Pm3̄m strontium zirconate (110)/I4/mmm barium orthostannate (001), lattice match 2; ML-r2SCAN+rVV10 (remark: this method failed a lab check); work of separation W_sep 0.73 J m-2
Pnma molybdenum trioxide (100)/Pnma strontium zirconate (010); ML-r2SCAN+rVV10 (remark: this method failed a lab check); work of separation W_sep 0.57 J m-2